Estimates, from a fitted model

For each compound: ML-estimated thermal conductivity [W/(m K)]; ML-estimated elastic modulus [GPa]; ML-estimated bulk modulus [GPa]
MnAsSe₃ is 3.4, 44, 32.6
I-42d AgGaSTe is 0.9, 50, 52
KYTi₂O₆ is 2.9, 240, 162
titanium(IV) phosphide is 7.6, 190, 117
Ca0.1Eu0.9AgAs is 1.3, 77, 56
K₂CdAgI₅ is 0.33, 18, 15.4
AlBAsP is 43, 180, 114
ZrO₁.₅Se₀.₅ is 5.7, 180, 158
Dy2Se3 is 1.5, 80, 71
I4/mcm RbPb₂Cl₅ is 0.47, 24, 18.4
erbium oxide fluoride is 5.3, 190, 145
Zn₀.₈₄Be₀.₁₆Se is 4.7, 80, 69
SrSi₃H₄O₉ is 1.6, 80, 51
K₃SbTe₄ is 0.73, 13, 13.2
DyNiAs is 8, 140, 104
YNiSb₀.₉₇P₀.₀₃ is 2.5, 140, 98
Nb3Fe7O15 is 2.7, 140, 154
Mo₀.₂₉W₀.₇₁S₂ is 80, 100, 56
KCdBi is 1.3, 31, 22.0
(NH₄)₂KInF₆ is 1.4, 31, 22.8
Na0.71MnS0.02Se1.98 is 1.2, 35, 32.1
CaSiP₂ is 7.7, 78, 65
Ba₄GdB₃O₁₀ is 1.5, 90, 82
BaZrS₀.₅Se₂.₅ is 0.9, 72, 60
Cd(ScTe₂)₂ is 1.4, 47, 48.2
Te₀.₉₆S₀.₀₄ is 1.4, 40, 19.7
Tm₄Si₃O₁₂ is 4.5, 180, 149
Yb₀.₀₈Sc₀.₉₂BO₃ is 13, 200, 167
Li₂CeO₃ is 4.3, 130, 96
As₀.₁₁Bi₀.₈₉ is 7.2, 39, 35.5
Gd₂S₇Si₂ is 1.3, 61, 52
RbAg₂I₃ is 0.16, 14, 11.3